These calculated values have been blurred a little, so none is exact

1. 4H-SiC, Be on Si's site next to Be on Si's site: approximate HSE06 (remark: Be_Si–Be_Si(0) may not be converged; Be_Si–Be_Si can rearrange into a lower defect) binding energy (positive if they attract) (between neutral defects) 0.34 eV
2. m-HfO2, C-on-O substitution as a nearest neighbour of S at a site normally held by O: approximate HSE06 (remark: a level of C_O–S_O may be missing) binding energy (positive if they attract) (between neutral defects) 1.97 eV
3. wurtzite GaN in P63mc, 1NN complex of one Mn atom in place of a host Ga atom with one Mg atom in place of a host Ga atom: approximate HSE06 binding energy with pair and constituents neutral 1.22 eV
4. β-Ga2O3, Be_Ga-Zn_Ga pair: approximate HSE06 fixed-charge binding energy (q = 0) 0.92 eV